# A fitted model's guesses for real and hypothetical materials (not simulated directly)

Lu2Mo2O7 (Fd-3m), Lu migration by the vacancy mechanism, charge: 3, path: the easiest by ML-HSE06 on a learned potential's paths -> activation barrier for hopping 2.05 eV
Hf$_{4}$Ge$_{2}$CN (#164) by ML-r2SCAN -> plasma frequency 4.94 eV
calcium(111)/TaN-terminated tantalum nitride (11$\bar{2}$1) (ε-TaN structure) stack by ML-r²SCAN+rVV10 (remark: this method failed a lab check) -> interfacial work of separation 2.11 J/m2
TiMgO$_{3}$ (#140) by ML-HSE06 -> high-frequency dielectric constant 4.71
GaPd$_{4}$Sc$_{2}$Ge (#123) by ML-r2SCAN -> shear modulus 29.3 GPa
Sr7Hf(BO3)6 (R-3), interstitial H, in the growth that favours it most by ML-r²SCAN with HSE06 band edges (remark: further charges may be stable) -> defect formation enthalpy with the Fermi energy at midgap 1.40 eV
MoErO$_{4}$F(011) slab (#14) by ML-r2SCAN (remark: 4f levels left out) -> VBM depth below vacuum 8.16 eV
Zn$_{2}$GaGe$_{3}$AuO$_{10}$(10$\bar{1}$0) slab (#194) by ML-r2SCAN -> VBM depth below vacuum 5.86 eV
zinc(10$\bar{1}$0)–1L-α-In$_{2}$Se$_{3}$ (tetrahedral indium down) interface by ML-r²SCAN+rVV10 -> unrelaxed work of separation W$_{sep}$ 0.31 J/m2
ZnCO$_{3}$·5H$_{2}$O (#1) by ML-r²SCAN+rVV10 -> hole effective mass m$_{h}$* 12.3 mₑ
Be$_{8}$Co$_{26}$Cu$_{3}$B$_{14}$W$_{7}$(01$\bar{1}$8) slab (#156) by ML-RPBE -> surface energy 2.51 J/m2
In$_{2}$CdGeAs$_{4}$(102) slab (#121) by ML-r²SCAN+rVV10 -> VBM depth below vacuum 5.12 eV